The room-temperature ML-estimated thermal expansion coefficient in praseodymium orthotantalate (PrTaO₄) is 3.2 10⁻⁶ K⁻¹. The room-temperature ML-estimated thermal expansion coefficient in Sr₂.₂Ca₀.₈N₀.₉₂O₀.₀₆Sb is 15 10⁻⁶ K⁻¹.